| Formula | Space group | System | Theory | Remark | Result |
|---|---|---|---|---|---|
| PdInTi7Mg7 | Pca21 | - | ML-r2SCAN | - | resistivity at 300 K 81 μΩ cm |
| amorphous SiO2/HfO2 with a mixed-oxide dipole layer (50% Ba, 50% Zr) | - | - | ML-r2SCAN | a learned potential made the glass; this method failed a lab check; the HfO2 is largely crystalline | threshold shift -0.860 V |
| crystalline OsRu in contact with a-HfO2 | - | - | ML-r2SCAN | a learned potential made the glass; this method failed a lab check | effective work function 4.62 eV |
| TlMo2O4(BrO3)3 | Ima2 | - | ML-r2SCAN | - | hole mass 3.7 m_e |
| β-Al1.25In0.25Ga0.5O3/β-AlIn0.25Ga0.75O3 on β-In0.25Ga1.75O3(010) | - | - | an ML model of a dielectric-dependent hybrid + spin-orbit coupling | this method failed a lab check | electron barrier from the first layer into the second -0.12 eV |
| (130)-oriented CuTb2RbSe4 surface | Cmcm | - | ML-r2SCAN | 4f levels left out | ionization potential 4.41 eV |
| junction between BiScO3 and PbHf0.25Ti0.75O3, coherently strained to (001)-oriented NdScO3 | - | - | an ML model of a dielectric-dependent hybrid + spin-orbit coupling | this method failed a lab check | hole barrier from the first layer into the second -0.18 eV |
| W2Tl2Mn3MgNa2F20 | P21/c | - | ML-r2SCAN+U | - | predicted band gap 2.83 eV |
| (110)-oriented RhPd7Mg4K4 surface | P2/m | - | ML-BEEF-vdW, on RPBE's structures | - | adsorption energy of H by BEEF-vdW -0.49 eV |
| junction between β-Al1.5Ga0.5O3 and β-Al1.5In0.5O3, coherently strained to (−201)-oriented β-Ga2O3 | - | - | an ML model of a dielectric-dependent hybrid + spin-orbit coupling | this method failed a lab check | hole barrier from the first layer into the second -0.32 eV |
| Fe (110) on Ca-terminated CaSnO3 (010) | - | - | ML-r2SCAN+rVV10 with HSE06 band edges | - | electron barrier 0.27 eV |
| PrLaK2Si2Te8 | Amm2 | - | ML-HSE06 | - | electronic permittivity 6.41 |
| Pt (111)/MgO (100) Schottky contact | - | - | ML-r2SCAN+rVV10 with HSE06 band edges | this method failed a lab check | electron barrier 4.32 eV |
| ScCr6S8 | R-3 | - | ML-r2SCAN+rVV10 | - | shear modulus 39.5 GPa |
| La(111) on YOF(0001) (rhombohedral oxyfluoride structure) | - | - | ML-r2SCAN+rVV10 with HSE06 band edges | - | electron barrier 1.55 eV |
| amorphous Pt37Si36Al27 oxide | - | - | ML-r2SCAN | a learned potential made the glass | static dielectric constant 7.25 |
| AuNiZrSc | F-43m | - | ML-r2SCAN | - | bulk modulus 133 GPa |
| (100)-oriented Co2CaSb2 surface | I4/mmm | - | ML-r2SCAN | - | adsorption energy of H by r2SCAN -0.46 eV |
| a-La0.58Hf0.34Te0.04Zr0.04O1.71 | - | - | ML-r2SCAN | a learned potential made the glass | static dielectric constant 23.2 |
| Sc2BiAs | R-3m | - | ML-r2SCAN+rVV10 | - | shear modulus 45.5 GPa |
| WCaF5 | C2/c | - | ML-r2SCAN+U, with HSE06's ε∞ | - | static dielectric constant 5.25 |
| SbON | Pca21 | - | ML-r2SCAN | - | shear modulus 28.0 GPa |
| Rb2SiHgCl6F2 | P21/m | (111) surface | ML-r2SCAN+rVV10 | - | surface energy 0.18 J/m2 |
| Al2InN3 | P42/mnm | - | ML-r2SCAN+rVV10, quasi-harmonic to first order | - | mean linear thermal expansion at 300 K by r2SCAN 3.0 10⁻⁶/K |